Calculated results with some random noise added

Q: What does approximate HSE06 give for the first-neighbour pair formed by Nb on the Zr sublattice and one C atom in place of a host O atom in m-ZrO2 (remark: the host may rearrange around C_O–Nb_Zr(+5); C_O–Nb_Zr(+5) may not be converged)?
A: The +5/+3 charge-state transition energy above the VBM is 2.07 eV.

Task: estimate the approximate HSE06 result for the 1NN complex of the H interstitial with a single Y atom replacing Hf in polar orthorhombic HfO2.
Answer: binding energy of the pair in charge state 0 0.05 eV

Task: estimate the approximate HSE06 result for the Be_Al-Li_Al pair in w-AlN.
Answer: energy released by the reaction Be_Al(0) + Li_Al(+1) → Be_Al–Li_Al(+1) 0.08 eV

Task: estimate the approximate HSE06 result for the nearest-neighbour pair of S at a site normally held by C and substitutional B on the C site in 4H-SiC.
Answer: transition level above valence band (+1/0) 2.91 eV